A fitted model's guesses for real and hypothetical materials:

Calculations on rhombohedral Hf₃NiO₇ (R3̄) (temperature: 300) with ML-r2SCAN yield a mean lattice thermal conductivity with one isotope of each element at 300 K by the Boltzmann equation in r2SCAN of 5.3 W/(m K).
With ML-r2SCAN, we obtain for Ir and Fe on each other's sites in FeSnGeIr2 (I4) (charge: 0) an energy to exchange two nearby atoms of 0.53 eV.
Calculations on P6₃/mmc MoSe₂ (0001)/Pna2₁ ZnSiN₂ (100), fit 2 with ML-r2SCAN+rVV10 (remark: this method failed a lab check) yield a work of separation of 0.42 J/m².
With ML-r2SCAN, we obtain for BaO (P42/mnm) (at 300 K) an isotopically pure lattice thermal conductivity of 5.0 W/(m K).
With ML-r2SCAN, we obtain for the (115) surface of NbCo5Al4 (P4/mmm) a work function of 4.72 eV.
With an ML model of the study of adsorption in HSE06 (starting from r2SCAN's structures), we obtain for the monoclinic SnZn₂GeP₄(010) surface (Pc) an adsorption energy of H2O by HSE06 of -0.71 eV.
Calculations on a carbon interstitial in cubic CoCa₃N (Pm3̄m) (at the defect's most favorable μ limit) with ML-r2SCAN with HSE06 band edges (remark: further charges may be stable) yield a formation energy with Fermi level in mid gap of 1.84 eV.
With ML-r2SCAN with HSE06's shift, we obtain for amorphous Ga67Fe33 oxide (remark: a learned potential made the glass; this method failed a lab check) an estimated Tauc gap of 3.71 eV.